Values estimated by a neural network for possibly hypothetical materials (not first-principles results).

[ML-r2SCAN+rVV10] amorphous Ge-Te-Sb-Se (27 at.% Te, 24 at.% Sb and 20 at.% Se, balance Ge) (remark: a learned potential made the glass): density = 5.45 g/cm³
[ML-r2SCAN] amorphous Co79B15Y6 (remark: a learned potential made the glass): density = 8.00 g/cm³
[ML-r2SCAN+rVV10] amorphous (Si0.31Hf0.31Zr0.21Ti0.17)O2 (remark: a learned potential made the glass): density = 5.37 g/cm³
[ML-r2SCAN+rVV10] amorphous Cu67Si33 oxide (remark: a learned potential made the glass): density = 4.16 g/cm³